ML-r2SCAN+rVV10 gives Li2S (110) on a CuInSe2 (101) substrate (remark: this method failed a lab check) an ideal work of separation of 0.6 J/m2.
ML-r2SCAN+U+rVV10 gives C22H34NiN2O20Cd [P-1, No. 2] a shear elastic modulus of 10 GPa.
ML-HSE06 gives a Mn dopant on a Ga site in gallium(III) nitride [F-43m, No. 216] (remark: further charges may be stable) a (-1/0) acceptor level above the valence band of 1.6 eV.
ML-r2SCAN+rVV10 with HSE06 band edges gives monolayer PtTe2 in contact with graphite (remark: this method failed a lab check) a Schottky barrier height for electrons of 0.6 eV.
ML-r2SCAN+rVV10 gives Ba at infinite dilution in thallium metal [R-3m, No. 166] an enthalpy of solution from the pure element of -1.4 eV.
an ML model of a dielectric-dependent hybrid + spin-orbit coupling predicts that a La0.5Y0.5GaO3/LaSc0.75Al0.25O3 heterostructure (substrate: BaSn0.5Ti0.5O3(001)) (remark: this method failed a lab check) has a valence band offset of Y0.5La0.5GaO3 with respect to LaAl0.25Sc0.75O3 of 0.0 eV.
ML-r2SCAN+rVV10 predicts that Au (111) on an IrP3 (100) substrate (remark: this method failed a lab check) has an ideal work of separation of 1.7 J/m2.
ML-r²SCAN predicts that a-SiO2/(Li,Rb)Ox/a-HfO2 (Li:Rb = 75:25 in the interlayer) (remark: a learned potential made the glass; this method failed a lab check; the HfO2 is largely crystalline) has a threshold voltage shift ΔVth of -1.32 V.
ML-r2SCAN+rVV10 gives LaY3Zn4Cd2Sn4Se16 [P-1, No. 2] a predicted bandgap energy of 1.4 eV.
ML-r2SCAN+rVV10 predicts that Sc6GeS4 [Cmcm, No. 63] has a bare plasma frequency ωpl of 2.4 eV.
ML-r²SCAN gives the (111) La3FeC3 surface [Cmcm, No. 63] a vacuum work function of 2.3 eV.
ML-r2SCAN+rVV10 gives KNa7Ge8Se8S16 [P4/nmm, No. 129] a B0 of 22 GPa.
ML-r²SCAN gives the (111) Dy2RuB6 surface [Pbam, No. 55] a surface energy γ of 2.5 J/m2.
ML-DD-RSH-CAM gives interstitial H in orthorhombic scandium molybdate (remark: further charges may be stable) a (-1/0) acceptor level above the valence band of 6.6 eV.
ML-r²SCAN predicts that a neutral Pd vacancy in Pd5In7 [I4mm] (Pd-rich) has a formation enthalpy of 0.9 eV.
ML-r2SCAN+rVV10 predicts that the (132) ThZrCo4Si2C2 surface [Cmcm, No. 63] has a vacuum work function of 4.0 eV.
ML-r²SCAN gives LiLaTiO4 [P4/nmm] an average electron effective mass of 0.9 mₑ.
ML-r2SCAN+rVV10 gives the CoCl2 bilayer (remark: this method failed a lab check) a W_sep of 0.21 J/m2.
ML-r²SCAN gives a neutral missing O atom in Ca2Sc4O7 [P-1, No. 2] (O-rich) a formation enthalpy of 6.9 eV.
ML-r²SCAN predicts that ScCu2Y2 [P21/m] has a predicted bandgap energy of 0.0 eV.
ML-r²SCAN predicts that Mn3FeTiN4 [Cmm2, No. 35] has a high-frequency dielectric constant of 12.
ML-HSE06 with spin-orbit coupling gives Ho3ScGaAsS9 [Ia-3, No. 206] (remark: 4f levels left out) a predicted bandgap energy of 2.3 eV.
ML-r2SCAN+rVV10 on a learned potential's paths predicts that O diffusion via vacancies in bismuth(III) oxide [R-3m, No. 166] (ion charge: -2, path: the easiest) has a migration barrier of 0.6 eV.
ML-r²SCAN predicts that Cu3ZnF7 [R3m, No. 160] has a predicted bandgap energy of 0.0 eV.